The ML-estimated band gap shown by Dy2S2.6O0.4 is 2.46 electronvolts.
Here, LiCrSe2 has an ML-estimated fundamental band gap of 1.76 eV.
Specification: ML-estimated bandgap of CaZrO0.2S2.8, 2.5 eV
entry: La2SnS5 | ML-estimated band gap | 1.46 eV